Machine-learning estimates, not calculations

{"compound": "ferroelectric orthorhombic HfO2", "system": "P-on-Hf substitution next to a Ta-on-Hf substitution", "method": "ML-predicted HSE06", "remark": "shallow levels aren't counted", "(3-/2-) defect level above the top of the valence band [eV]": 5.11}
{"compound": "alpha-Al2O3", "space_group": "R-3c", "system": "C on O's site next to interstitial Co", "method": "ML-predicted HSE06", "remark": "shallow levels aren't counted", "(4+/5+) defect level above the top of the valence band [eV]": 1.22}
{"compound": "alpha-quartz SiO2", "space_group": "P3221", "system": "Ba-on-Si substitution next to a C-on-O substitution", "method": "ML-HSE06", "remark": "shallow levels aren't counted", "(2-/-) defect level above the top of the valence band [eV]": 5.91}
{"compound": "zincblende GaAs", "system": "C-on-As substitution next to the Mn interstitial", "method": "estimated HSE06", "remark": "shallow levels aren't counted", "(-/0) defect level above the top of the valence band [eV]": 1.25}